crystal, space group, method, predicted energy gap [eV]
LiAu3NbTe4, "P-43m, No. 215", ML-HSE06, 0.05
BeS3O9, "Cc, No. 9", ML-HSE06, 5.06